Estimated by a model fitted to DFT

| Compound | Symmetry | System | Functional | Remark | Result |
|---|---|---|---|---|---|
| SiO2 | P3221 | Ag migration by the interstitial mechanism, α-quartz, charge +2 | ML-r2SCAN | - | migration barrier 0.18 eV |
| HZO | #7 | complex formed by La incorporated on the Hf sublattice and interstitial F, an ordered alloy | ML-predicted HSE06 | - | binding energy (positive if they attract) (Fermi level at the host's own trapped hole's level) 1.13 eV |
| hexagonal lanthana | - | complex formed by Ti incorporated on the La sublattice and a La vacancy | ML-predicted HSE06 | - | binding energy (positive if they attract) (Fermi level at the conduction band's bottom) 0 eV |
| carbon | #227 | complex formed by P on a lattice site and interstitial Li | surrogate HSE06 | shallow levels aren't counted | transition level above valence band (+2/0) 2.85 eV |
| zirconium dioxide | #137 | Ga hopping between interstitial positions, tetragonal, charge state +1 | ML-predicted HSE06 | - | migration barrier 1.55 eV |
| tungsten disulphide | #194 | Cr hopping between interstitial positions, bulk 2H, charge state +2 | ML-estimated r2SCAN | - | migration barrier 0.99 eV |
| silicon-I | - | complex formed by a Si vacancy and interstitial Co | estimated HSE06 | - | binding energy (positive if they attract) (v_Si(0) + Co_i(+1) → v_Si–Co_i(+1)) 1.15 eV |
| 2H-MoS2 | P63/mmc | F on S's site next to interstitial Ni | ML-HSE06 | shallow levels aren't counted | transition level above valence band (+1/0) 0.62 eV |
| IGZO | #10 | complex formed by F incorporated on the O sublattice and W incorporated on the In sublattice, an ordered alloy | ML-estimated HSE06 | shallow levels aren't counted | transition level above valence band (+3/+2) 2.33 eV |
| diamond-cubic germanium | #227 | complex formed by a Ge vacancy and interstitial Co | ML-HSE06 | - | binding energy (positive if they attract) (between neutral defects) 1.84 eV |
| cadmium telluride | #216 | P hopping between interstitial positions, zinc-blende, charge state -1 | ML-predicted r2SCAN | - | migration barrier 0.72 eV |
| rutile stannic oxide | - | complex formed by F incorporated on the O sublattice and Mn incorporated on the Sn sublattice | ML-HSE06 | shallow levels aren't counted | transition level above valence band (+1/0) 1.87 eV |
| aluminum arsenide | #216 | Ga hopping between interstitial positions, zinc-blende, charge state +3 | ML-estimated r2SCAN | - | migration barrier 1.16 eV |
| α-SnO | P4/nmm | K on Sn's site next to Nb on Sn's site | surrogate HSE06 | - | binding energy (positive if they attract) (Fermi level at mid-gap) 0.29 eV |
| boron nitride | #216 | complex formed by C incorporated on the N sublattice and Ge incorporated on the B sublattice | surrogate HSE06 | shallow levels aren't counted | transition level above valence band (+1/0) 0.33 eV |
| wurtzite gallium(III) nitride | #186 | complex formed by Cl incorporated on the N sublattice and Li incorporated on the Ga sublattice | ML-estimated HSE06 | shallow levels aren't counted | transition level above valence band (+1/0) 0.36 eV |
| monoclinic hafnia | #14 | complex formed by Ca incorporated on the Hf sublattice and interstitial vanadium | ML-estimated HSE06 | shallow levels aren't counted | transition level above valence band (+3/+1) 0.42 eV |
| rhodium metal | #225 | Se–vacancy pair moving on the Rh sublattice, fcc | surrogate r2SCAN | - | migration barrier 1.54 eV |
| wurtzite beryllia | #186 | complex formed by interstitial Fe and interstitial vanadium | estimated HSE06 | - | binding energy (positive if they attract) (Fe_i(0) + vanadium_i(+1) → Fe_i–vanadium_i(+1)) 1.15 eV |
| titania | #136 | Ru hopping between interstitial positions, rutile, charge state +1 | ML-predicted r2SCAN | - | migration barrier 1.67 eV |
| B1 magnesia | - | complex formed by an O vacancy and interstitial Cr | ML-HSE06 | - | binding energy (positive if they attract) (Fermi level at the conduction band's bottom) 1.27 eV |
| zinc-blende SiGe | - | complex formed by vanadium incorporated on the Si sublattice and interstitial Cu, an ordered alloy | ML-estimated HSE06 | shallow levels aren't counted | transition level above valence band (+1/0) 0.24 eV |
| zinc-blende indium(III) phosphide | #216 | complex formed by Ca incorporated on the In sublattice and interstitial vanadium | ML-estimated HSE06 | - | binding energy (positive if they attract) (between neutral defects) 1.87 eV |
| zinc-blende GaSb | F-43m | Mn on Ga's site next to a vacancy of Ga | surrogate HSE06 | - | binding energy (positive if they attract) (Fermi level at the valence band's top) 0.28 eV |
| θ-Al2O3 | C2/m | In on Al's site next to interstitial Li | ML-estimated HSE06 | shallow levels aren't counted | transition level below conduction band (+1/-1) 0.75 eV |
| zirconium orthosilicate | #141 | Ti hopping between interstitial positions, zircon-type, charge state 0 | ML-r2SCAN | - | migration barrier 0.69 eV |
| cubic yttria | #206 | complex formed by K incorporated on the Y sublattice and Zr incorporated on the Y sublattice | estimated HSE06 | shallow levels aren't counted | transition level above valence band (-1/-2) 5.6 eV |
| 4H-silicon carbide | - | complex formed by a Si antisite on the C site and a Si vacancy | estimated HSE06 | - | binding energy (positive if they attract) (Si_C(+1) + v_Si(0) + h⁺ → Si_C–v_Si(+2)) 3.52 eV |
| hafnon (hafnium orthosilicate) | - | complex formed by In incorporated on the Hf sublattice and Zn incorporated on the Hf sublattice | surrogate HSE06 | - | binding energy (positive if they attract) (Fermi level at mid-gap) -0.59 eV |
| cubic gallium(III) arsenide | - | complex formed by In incorporated on the Ga sublattice and Si incorporated on the As sublattice | ML-estimated HSE06 | - | binding energy (positive if they attract) (between neutral defects) -0.04 eV |
| zinc-blende ZnTe | - | complex formed by Sc incorporated on the Zn sublattice and Si incorporated on the Zn sublattice | surrogate HSE06 | - | binding energy (positive if they attract) (Sc_Zn(-1) + Si_Zn(0) → Sc_Zn–Si_Zn(-1)) 0.54 eV |
| bixbyite In2O3 | Ia-3 | interstitial H next to interstitial Ni | ML-estimated HSE06 | shallow levels aren't counted | transition level above valence band (+2/+1) 1.91 eV |